Machine-learning estimates, not calculations

formula & symmetry & system & functional & stabilization energy of the pair in Sc_Hf(-1) + Te_O(0) → Sc_Hf–Te_O(-1) [eV] \\
\hline
HfO2 & Pca21 & Sc_Hf-Te_O complex & estimated HSE06 & 0.36 \\